These calculated values have been blurred a little, so none is exact.

Question: For the Ge-Ge pair (Ge(Si)–Ge(Si)) in 4H-CSi, what is the binding energy (positive if they attract) (Fermi level at the conduction band's bottom) in approximate hybrid DFT (HSE06)? Answer: 0.0 eV.
The short answer is that the approximate PBE0 binding energy (positive if they attract) (Ga_Zn(+1) + Li_Zn(-1) → Ga_Zn–Li_Zn(0)) for Ga on Zn's site next to Li on Zn's site in InGaZnO4 (P2/m, an ordered alloy) is about 0.09 eV.
The approximate hybrid DFT (HSE06) binding energy (positive if they attract) (Fermi level at mid-gap) for the N-Al pair (N(O)–Al(Ge)) in alpha-quartz GeO₂ is -0.33 eV.
Next is the vacancy-N pair (V(P)–N(P)) in GaP (remark: N_P–v_P can rearrange into a lower defect; v_P can rearrange into a lower defect), where approximate DFT (r2SCAN) puts the binding energy (positive if they attract) (N_P(0) + v_P(+3) → N_P–v_P(+3)) at about 0.44 eV.
Method: approximate hybrid DFT (HSE06); property: binding energy (positive if they attract) (Fermi level at the host's own trapped hole's level); structure: the Sr-Si pair (Sr(Hf)–Si(Hf)) in HfO₂ (Pca2₁, No. 29) (remark: the host may rearrange around Si_Hf–Sr_Hf(0); the host may rearrange around Sr_Hf(+2)); value: about 0.14 eV.
System: the Sr-Sc pair (Sr(Hf)–Sc(Hf)) in ferroelectric orthorhombic HfO₂; functional: approximate hybrid DFT (HSE06); binding energy (positive if they attract) (Sc_Hf(-1) + Sr_Hf(-2) → Sc_Hf–Sr_Hf(-3)): -0.33 eV.
For the H-F pair (Hᵢ–F(O)) in zircon (O₄SiZr) (remark: the host may rearrange around F_O(-1)), the binding energy (positive if they attract) (F_O(-1) + H_i(-1) → F_O–H_i(-2)) at the approximate hybrid DFT (HSE06) level of theory is about -0.38 eV.
In this work, the binding energy (positive if they attract) (Fermi level at the valence band's top) for the P-B pair (P(Ge)–B(Ge)) in Ge at the approximate hybrid DFT (HSE06) level is about 0.24 eV.
Evaluating the binding energy (positive if they attract) (F_O(+1) + v_Hf(-1) → F_O–v_Hf(0)) for the vacancy-F pair (V(Hf)–F(O)) in baddeleyite-type HfO₂ (remark: the host may rearrange around F_O–v_Hf(0); the host may rearrange around v_Hf(-1)) with approximate hybrid DFT (HSE06) gives 1.2 eV.
Estimated binding energy (positive if they attract) (Ga_Zr(0) + F_i(+1) → Ga_Zr–F_i(+1)) for Ga on Zr's site next to interstitial F in monoclinic ZrO2 (P21/c) (remark: Ga_Zr–F_i(+1) can rearrange into a lower defect; a lower state of Ga_Zr–F_i(+1) may be missing; F_i(+1) can rearrange into a lower defect; F_i can rearrange into a lower defect) (approximate DFT (r2SCAN)): 1.54 eV.
Within approximate DFT (r2SCAN), the binding energy (positive if they attract) (v_N(-1) + v_Si(-2) → v_N–v_Si(-3)) for a silicon–nitrogen divacancy (V(Si)–V(N)) in N₂OSi₂ (Cmc2₁, No. 36) (remark: v_N–v_Si(-3) can rearrange into a lower defect; v_N–v_Si(-3) may not be converged; v_N–v_Si can rearrange into a lower defect; v_N can rearrange into a lower defect; the host may rearrange around v_Si(-2); v_Si can rearrange into a lower defect) comes to about 4.9 eV.
What does approximate hybrid DFT (HSE06) give for the binding energy (positive if they attract) (Fermi level at the valence band's top) of the S-Cd pair (S(P)–Cd(In)) in InP? about 0.66 eV.
